These calculated values have been blurred a little, so none is exact

Task: estimate the approximate HSE06 result for a nearest-neighbor pair of a Lu_Hf substitution and a F atom occupying an O site in monoclinic HfO2.
Answer: stabilization energy of the pair in F_O(0) + Lu_Hf(-1) → F_O–Lu_Hf(-1) 0.23 eV